Estimated by a model fitted to DFT

Ba on the Ga site next to a Cr interstitial in zinc-blende gallium(III) arsenide [#216] was studied in ML-hybrid DFT (HSE06) (remark: shallow levels aren't counted), where its (-/0) charge transition level below the CBM equals 0.06 eV.
Hf on the Al site next to Re on the Al site in α-aluminium oxide was studied in surrogate hybrid DFT (HSE06) (remark: shallow levels aren't counted), where its (2-/-) charge transition level below the CBM equals 0.76 eV.
Zr on the In site next to an In interstitial in bixbyite indium sesquioxide [#206] was studied in estimated hybrid DFT (HSE06) (remark: shallow levels aren't counted), where its (2+/4+) charge transition level below the CBM equals 0.52 eV.
A Fe interstitial next to a vanadium interstitial in wurtzite gallium(III) nitride [#186] was studied in surrogate hybrid DFT (HSE06) (remark: shallow levels aren't counted), where its (4+/5+) charge transition level below the CBM equals 3.11 eV.
Within estimated hybrid DFT (HSE06), In on the Hf site next to Se on the O site in monoclinic hafnium dioxide [#14] (remark: shallow levels aren't counted) is found to have a (5+/7+) charge transition level below the CBM of 5.29 eV.
S on the O site next to Sc on the Ga site in β-gallia [#12] was studied in ML-hybrid DFT (HSE06) (remark: shallow levels aren't counted), where its (2+/4+) charge transition level below the CBM equals 2.95 eV.
Within ML-hybrid DFT (HSE06), I on O's site next to K on Zr's site in monoclinic ZrO2 [P21/c] (remark: shallow levels aren't counted) is found to have a (2+/3+) charge transition level below the CBM of 4.68 eV.
Within ML-hybrid DFT (HSE06), N on the S site next to a S vacancy defect in 2H-molybdenum(IV) sulfide [#194] (remark: shallow levels aren't counted) is found to have a (0/+) charge transition level below the CBM of 1.19 eV.
Si on the N site next to Y on the B site in cubic boron nitride was studied in estimated hybrid DFT (HSE06) (remark: shallow levels aren't counted), where its (+/2+) charge transition level below the CBM equals 4.37 eV.
Sb at a substitutional site next to a N interstitial in cubic diamond (carbon) was studied in surrogate hybrid DFT (HSE06) (remark: shallow levels aren't counted), where its (+/2+) charge transition level below the CBM equals 4.62 eV.
Within ML-estimated hybrid DFT (HSE06), Fe on the Al site next to a N vacancy defect in 2H-aluminium nitride (remark: shallow levels aren't counted) is found to have a (+/2+) charge transition level below the CBM of 4.44 eV.
Mg on the Si site next to a Si-on-C antisite in 4H-carborundum was studied in ML-estimated hybrid DFT (HSE06) (remark: shallow levels aren't counted), where its (0/2+) charge transition level below the CBM equals 2.22 eV.
P on F's site next to a vacancy of Ca in CaF2 [Fm-3m] was studied in ML-hybrid DFT (HSE06) (remark: shallow levels aren't counted), where its (3+/4+) charge transition level below the CBM equals 7.3 eV.
Within surrogate hybrid DFT (HSE06), Sc on Si's site next to a vacancy of Si in Si2N2O [Cmc21] (remark: shallow levels aren't counted) is found to have a (5-/4-) charge transition level below the CBM of 1.55 eV.